At the ML-HSE06 hybrid DFT level, C3H12F3N (Pnma) shows a predicted band gap of 9.4 eV. At the ML-r2SCAN meta-GGA level, NbHf2B2 (P4/mbm, #127) shows a plasma frequency of 4.4 eV. According to ML-HSE06 + SOC, In0.5625Al0.4375P/Cd0.375Mg0.625S on GaAs(001) (remark: this method failed a lab check) has a hole barrier from the first layer into the second of 1.4 eV. At the ML model of a dielectric-dependent hybrid + SOC level, β-(Al0.125Ga0.875)2O3/β-Al0.5In0.5GaO3, coherently strained to (010)-oriented β-In0.25Ga1.75O3 (remark: this method failed a lab check) shows a hole barrier from the first layer into the second of -0.1 eV.